1. Cl3GePSZn (Cmmm): ML-r²SCAN+rVV10 magnetic moment per atom 0.000 μB/atom
2. Mn4NiV3 (Im-3m): ML-BEEF-vdW magnetic moment per atom 0.231 μB/atom
3. CoIn4LiO8 (Cmmm): ML-HSE06 hybrid DFT magnetic moment per atom 0.000 μB/atom
4. Ce3Ge2SbTe8 (Cm): ML-r²SCAN+rVV10 magnetic moment per atom 0.013 μB/atom